Surrogate-model predictions for real and hypothetical materials (not calculations)

LaZn2O4 (C2/c) by ML-PBEsol+U => static relative permittivity 16.4
rubidium bromide (#225) by ML-r2SCAN and r2SCAN+rVV10 => static relative permittivity 4.50
La2CdHgSn2O9 (P21/c) by ML-HSE06 => static relative permittivity 22.1
La3Dy3YScSe12 (P-1) by ML-r2SCAN+rVV10 and HSE06 => static relative permittivity 18.3
SrLaAsSe (#160) by ML-r2SCAN and r2SCAN+rVV10 => static relative permittivity 18.0
BaAs2F12 (#2) by ML-r2SCAN+rVV10 => static relative permittivity 5.37
K2Y2USe6 (#229) by ML-r2SCAN+rVV10 and HSE06 => static relative permittivity 11.7
chromium niobate (#41) by ML-r2SCAN+U, with HSE06's ε∞ => static relative permittivity 31.3
Mg2Al2Te2SeS2 (P-3m1) by ML-r2SCAN and r2SCAN+rVV10 => static relative permittivity 10.2
LiHo2HO3 (#71) by ML-r²SCAN => static relative permittivity 19.7
Sr3CrCa2O9 (#5) by ML-r2SCAN+U and HSE06 => static relative permittivity 18.8
Hg2VS4 (#12) by ML-r2SCAN and HSE06 => static relative permittivity 24.9
NdMg3Bi2Mo6IO25 (#123) by ML-r²SCAN => static relative permittivity 16.0
Li3Al4CuSi8CO26 (#14) by ML-r²SCAN => static relative permittivity 6.9
AsO2 (P-3m1) by ML-r2SCAN and r2SCAN+rVV10 => static relative permittivity 11.2
Zr3Ni4Bi2Sb2 (#121) by ML-r²SCAN => static relative permittivity 23.0
Ba5SnN4F2 (#38) by ML-r²SCAN => static relative permittivity 24.2
RaFe4Sb2O12 (#59) by ML-r2SCAN+U and HSE06 => static relative permittivity 16.1
Cs9Y9USe15S6 (#12) by ML-r2SCAN+rVV10 => static relative permittivity 11.8
Ca2Cd2SeSO2 (#6) by ML-r²SCAN => static relative permittivity 11.9
KBa7Fe2Te3Pa3O24 (#160) by ML-PBEsol+U => static relative permittivity 34.8
Zn6Cd2HgS9 (P4bm) by ML-HSE06 => static relative permittivity 9.3
MgGa2N2 (#156) by ML-r²SCAN => static relative permittivity 15.5
Sr5Ir2O10 (#20) by ML-PBEsol+U => static relative permittivity 19.5
Na3NbOS3 (#36) by ML-r²SCAN => static relative permittivity 6.9
Al4SiSe4 (#82) by ML-HSEsol => static relative permittivity 8.8
Ag2HfTiO5 (#63) by ML-PBEsol+U => static relative permittivity 31.7
Pb(HF2)2 (#70) by ML-r²SCAN => static relative permittivity 19.3
Rb2Mg2Zr7TeO20 (#148) by ML-HSE06 => static relative permittivity 13.6
TlSe2 (#122) by ML-r2SCAN and r2SCAN+rVV10 => static relative permittivity 21.4
Li2Ni3O6 (P-1) by ML-r2SCAN+U and HSE06 => static relative permittivity 12.7
SrCaCr2O8 (P1) by ML-r²SCAN => static relative permittivity 9.3